Surrogate-model predictions

| Compound | Theory | Remark | Ideal work of separation [J/m2] |
|---|---|---|---|
| Cu₆Sn₅ (001) [C2/c]/FePt (001) [P4/mmm] | ML-estimated r2SCAN+rVV10 | - | 3.39 |
| Ti₃AlC (100) [Pm-3m]/ZnAl₂O₄ (100) [Fd-3m] | ML-estimated r2SCAN+rVV10 | this method failed a lab check: work of separation | 3.39 |
| TlCl (110) [Pm-3m]/SrCaGe (001) [Pnma] | ML-estimated r2SCAN+rVV10 | - | 1.08 |
| film of Fe (110) on BeO (11−20) | ML-estimated r2SCAN+rVV10 | this method failed a lab check: a work of adhesion's change between two substrates | 1.18 |
| FeNi (100) [P4/mmm]/BAs (110) [F-43m] | ML-estimated r2SCAN+rVV10 | this method failed a lab check: work of separation | 2.68 |
| InI (001) [Cmcm]/Sr₂Si (010) [Pnma] | ML-estimated r2SCAN+rVV10 | - | 1.23 |
| Mg₂Si (111) [Fm-3m]/Bi₄Te₃ (10-14) [R-3m] | ML-estimated r2SCAN+rVV10 | - | 0.8 |
| film of Nb (110) on B-terminated ReB₂ (0001) | ML-estimated r2SCAN+rVV10 | this method has passed no lab check, and failed one on pairs that react | 4.83 |
| TaB (010) [Cmcm]/MgAu (111) [Pm-3m] | ML-estimated r2SCAN+rVV10 | - | 3.32 |
| La₂Hf₂O₇ (110) [Fd-3m]/BaF₂ (110) [Fm-3m] | ML-estimated r2SCAN+rVV10 | - | 0.67 |
| film of Y (0001) on RuSi (110) | ML-estimated r2SCAN+rVV10 | this method has passed no lab check, and failed one on pairs that react | 3.12 |
| Mg₂Si (111) [Fm-3m]/SnSe₂ (0001) [P-3m1] | ML-estimated r2SCAN+rVV10 | - | 0.73 |
| Ti (0001) [P6₃/mmc]/GaN (0001)B [P6₃mc] | ML-estimated r2SCAN+rVV10 | this method failed a lab check: work of separation | 4.06 |
| YGe (001) [Cmcm]/LuPO₄ (110) [I4₁/amd] | ML-estimated r2SCAN+rVV10 | this method failed a lab check: work of separation | 0.86 |
| Pt₃Te₄ (0001) [R-3m]/MgPSe₃ (0001) [R-3] | ML-estimated r2SCAN+rVV10 | this method failed a lab check: work of separation | 0.26 |
| V₆Si₅ (110) [Ibam]/Mo₂B (101) [I4/mcm] | ML-estimated r2SCAN+rVV10 | - | 4.89 |
| MgB₄ (001) [Pnma]/BaO₂ (110) [I4/mmm] | ML-estimated r2SCAN+rVV10 | - | 0.83 |
| ZnSb (100) [Pbca]/Cu₃VSe₄ (100) [P-43m] | ML-estimated r2SCAN+rVV10 | - | 0.56 |
| BaO₂ (001) [I4/mmm]/HfZrO₄ (001) [P-1] [baddeleyite (001)] | ML-estimated r2SCAN+rVV10 | - | 1.06 |
| P21/c Pb2O3(10-2) on Pbam PbZrO3(011) | ML-estimated r2SCAN+rVV10 | - | 1.03 |
| Mo₅Ge₃ (110) [I4/mcm]/Cu₂SnTe₃ (010) [Imm2] | ML-estimated r2SCAN+rVV10 | - | 2.05 |
| Cmcm YSi(010) on P21/c HfO2(10-1) | ML-estimated r2SCAN+rVV10 | this method failed a lab check: work of separation | 1.32 |
| VH₂ (111) [Fm-3m]/AgAlTe₂ (110) [I-42d] | ML-estimated r2SCAN+rVV10 | this method failed a lab check: work of separation | 0.54 |
| Ir (111) [Fm-3m]/Cr₃C₂ (001) [Pnma] | ML-estimated r2SCAN+rVV10 | - | 5.44 |
| Pm-3m CoAl(110) on Fm-3m Ir(100) | ML-estimated r2SCAN+rVV10 | - | 5.51 |
| AlN (10-10) [P6₃mc]/MgV₂O₆ (001) [C2/m] | ML-estimated r2SCAN+rVV10 | - | 1.65 |
| film of Y (0001) on Ti₂N (110) | ML-estimated r2SCAN+rVV10 | this method has passed no lab check, and failed one on pairs that react | 2.59 |
| Y₂Si₂O₇ (110) [C2/m]/NaHoS₂ (0001) [R-3m] | ML-estimated r2SCAN+rVV10 | - | 0.71 |
| MgBr₂ (0001) [P-3m1]/CrGeTe₃ (0001) [R-3] | ML-estimated r2SCAN+rVV10 | - | 0.23 |
| TiB₂ (0001) [P6/mmm]/LiCl (100) [Fm-3m] | ML-estimated r2SCAN+rVV10 | this method failed a lab check: work of separation | 0.88 |
| Nb₂C (100) [Pnma]/Cu (111) [Fm-3m] | ML-estimated r2SCAN+rVV10 | - | 3.17 |
| Zn (0001) [P6₃/mmc]/BeTe (110) [F-43m] | ML-estimated r2SCAN+rVV10 | this method failed a lab check: work of separation | 0.29 |